Estimates, from a fitted model

Columns: ML-estimated band gap [electron volts]; ML-estimated Debye characteristic temperature [K]; ML-estimated microhardness [GPa]
Zn₀.₉₁Ga₀.₁P₀.₀₉S₀.₉, 2.9 350 3.1
GaNaS₂, 3.6 270 1.7
La₀.₉₈Sc₀.₀₂N, 1.4 360 9
PrGa₀.₂Fe₀.₈O₃, 2.2 460 8
Na2Dy2Ge3O10, 4.8 420 6.5
BaSnSeF, 1.3 210 2.0
RbLaGe₃Bi₈Te₁₈, 0.24 150 0.8
BiMn₂KS₆, 1.1 230 2.0